Predictions of a model fitted to DFT for materials that may not exist.

Q: What does ML-r2SCAN with hybrid band edges give for 4H-SiC with a La$_{0.7}$Er$_{0.3}$O$_{1.5}$ overlayer (remark: a learned potential made the glass; this method failed a lab check; 4f levels left out)?
A: The electron barrier is 0.01 eV.

Task: estimate the ML-r²SCAN result for CaBeB$_{2}$O$_{5}$(3 0 -2) surface in C2, #5.
Answer: surface energy 0.87 J/m²

Task: estimate the ML-r²SCAN result for HfNb2Mo in Immm.
Answer: estimated band gap 0.00 eV

Q: What does ML-r2SCAN+rVV10 give for hexagonal Pd$_{2}$Si(11-21) grown on cubic Au(100) (remark: this method failed a lab check)?
A: The work of separation is 2.64 J/m².

Task: estimate the ML-r²SCAN result for NiAuIn$_{2}$(10-10) surface in P-3m1, #164.
Answer: work function 4.12 eV

Task: estimate the ML-HSE result for Ca8Bi3SbTe2 in C2.
Answer: estimated band gap 1.61 eV

Q: What does ML-r²SCAN give for Zr and Pt on each other's sites in Pt2Zr3O8 in P4332 (charge: 0)?
A: The energy to exchange two nearby atoms is 2.56 eV.

Task: estimate the ML-r2SCAN+rVV10 with HSE06 band edges result for P63/mmc Mg(0001) on R-3m Ba3As2O8(01-12) (remark: this method failed a lab check).
Answer: electron barrier 1.12 eV